ML-r²SCAN+rVV10 with HSE06 band edges gives the fcc Au(110)/cubic AlP(110) interface (remark: this method failed a lab check) an electron barrier of 0.94 eV.
ML-DFT-r2SCAN predicts that the (100) surface of Sc5Pd4Ga (P4/mmm) has an adsorption energy of C by r2SCAN of 1.36 eV.
ML-DFT-r2SCAN predicts that amorphous Si27Ge22Se51 (remark: a learned potential made the glass) has a static dielectric constant of 10.7.
ML-DFT-r2SCAN gives AlN(0001) covered by Pd₃B an interface energy of 1.88 J/m².
ML-r²SCAN+rVV10 with HSE06 band edges predicts that the rhombohedral PdCoO₂(011̄2)/tetragonal AlGaAs₂(112) [zincblende (110)] interface (remark: this method failed a lab check) has an electron barrier of 0.96 eV.
ML-DD-RSH-CAM predicts that C replacing P (CP) in Al₂AsP (P4̄m2) (remark: further charges may be stable) has a transition level above valence band (0/-1) of 0.06 eV.
ML-HSE06 with spin–orbit coupling gives the interface of In₀.₅Al₀.₄₃₇₅Ga₀.₀₆₂₅As with AlGaAs (43.75% Al), pseudomorphic on InAs(001) (remark: this method failed a lab check) a hole barrier from the first layer into the second of -0.19 eV.
ML-DFT-r2SCAN predicts that the interface between crystalline RuCd and a-HfSiO₄, with 2 interfacial O atoms per nm² (remark: a learned potential made the glass) has a unrelaxed work of separation of 1.27 J/m².
ML-DFT-r2SCAN predicts that La₂AuIn (Fm3̄m) has a bulk modulus of 60 GPa.
ML-r²SCAN+rVV10 with HSE06 band edges gives the orthorhombic Zr₃AlN(001)/orthorhombic SrCaGe(100) interface (remark: this method failed a lab check) an electron barrier of 0.21 eV.
ML-DFT-r2SCAN gives the interface between crystalline Mo₃ZrN₄ and a-Al₂O₃ (remark: a learned potential made the glass) a unrelaxed work of separation of 1.65 J/m².
ML-r²SCAN+rVV10 predicts that Ca₄Sn₄O₁₁ (P1) has a shear modulus of 66 GPa.
ML-r²SCAN+rVV10 gives an Os(101̄0) contact to SnSe monolayer a unrelaxed work of separation of 3.29 J/m².
ML-r²SCAN+rVV10 predicts that Rb₃LiPu₂S₆ (C2/m) has an electron effective mass of 14.8 m_e.
ML-DFT-r2SCAN gives Lu2Sc4MoN8 (Cm) a hole mass of 0.87 m_e.
ML-DFT-r2SCAN predicts that the interface between crystalline AuTc and a-HfSiO₄ (remark: a learned potential made the glass; this method failed a lab check) has an effective work function of 4.88 eV.